# Learned estimates of DFT results for known or invented materials (not first-principles results)

- K8As2Te (space group No. 71): ML-r²SCAN+rVV10 energy of formation -0.66 eV/atom
- HfMoO5 (space group P212121): ML-r²SCAN+rVV10 energy of formation -2.80 eV/atom
- strontium zinc telluride Sr2ZnTe3 (space group No. 62): ML-SCAN energy of formation -1.48 eV/atom
- Sr3SiP4 (space group No. 62): ML-r²SCAN+rVV10 energy of formation -1.06 eV/atom
- MgIr2RuC (space group P4/mmm): ML-r2SCAN energy of formation -0.08 eV/atom
- N5WIr4 (space group P4/mmm): ML-r2SCAN energy of formation 0.11 eV/atom
- potassium sodium indium oxide KNaIn2O4 (space group No. 6): ML-HSE06 energy of formation -1.61 eV/atom
- La-Nb-Ga-Cu compound LaNb3GaCu5 (space group No. 6): ML-r2SCAN energy of formation -0.09 eV/atom
- YSb2NbO6 (space group No. 63): ML-r2SCAN energy of formation -2.36 eV/atom
- Mn5Nb(PO4)6 (space group No. 1): ML-r²SCAN+U energy of formation -2.41 eV/atom
- Sr4Ca2TeSe5 (space group No. 53): ML-r²SCAN+rVV10 energy of formation -2.29 eV/atom
- zinc manganese nitride ZnMnN (space group No. 160): ML-r2SCAN energy of formation -0.24 eV/atom